# Properties predicted by machine learning for real and hypothetical materials (not first-principles results)

When an amorphous SiO2–HfO2 dielectric stack incorporating an interlayer of molybdenum oxide is calculated with ML-r²SCAN (remark: a learned potential made the glass; this method failed a lab check; the HfO2 is largely crystalline), the ΔVT is -0.245 V.
When (V,Zr)Ox-inserted amorphous SiO2/HfO2 (inserted cations: 50% V, 50% Zr) is calculated with ML-r²SCAN (remark: a learned potential made the glass; this method failed a lab check; the HfO2 is largely crystalline), the ΔVT is -0.164 V.
When (Cs,Dy)Ox-inserted amorphous SiO2/HfO2 (inserted cations: 50% Cs, 50% Dy) is calculated with ML-r²SCAN (remark: a learned potential made the glass; this method failed a lab check; the HfO2 is largely crystalline), the ΔVT is -1.156 V.
When (Sr,Pb)Ox-inserted amorphous SiO2/HfO2 (inserted cations: 75% Sr, 25% Pb) is calculated with ML-r²SCAN (remark: a learned potential made the glass; this method failed a lab check; the HfO2 is largely crystalline), the ΔVT is -1.155 V.
We ran ML-r²SCAN on (Cs,Y)Ox-inserted amorphous SiO2/HfO2 (inserted cations: 75% Cs, 25% Y) (remark: a learned potential made the glass; this method failed a lab check; the HfO2 is largely crystalline) and found that its ΔVT is -1.790 V.
When (Lu,Sn)Ox-inserted amorphous SiO2/HfO2 (inserted cations: 50% Lu, 50% Sn) is calculated with ML-r²SCAN (remark: a learned potential made the glass; this method failed a lab check; the HfO2 is largely crystalline), the ΔVT is -0.131 V.
We ran ML-r²SCAN on (In,U)Ox-inserted amorphous SiO2/HfO2 (inserted cations: 75% In, 25% U) (remark: a learned potential made the glass; this method failed a lab check; the HfO2 is largely crystalline) and found that its ΔVT is -0.113 V.
We ran ML-r²SCAN on (Sc,Sn)Ox-inserted amorphous SiO2/HfO2 (inserted cations: 75% Sc, 25% Sn) (remark: a learned potential made the glass; this method failed a lab check; the HfO2 is largely crystalline) and found that its ΔVT is -0.148 V.